Surrogate-model predictions

Task: estimate the ML-estimated HSE06 result for Ni in an interstitial position complexed with a Lu atom occupying a Hf lattice site in polar orthorhombic HfO2 in Pca21, no. 29.
Answer: binding energy of the complex (E_F = E_v + E_g/2, energy released on pairing) 0.36 eV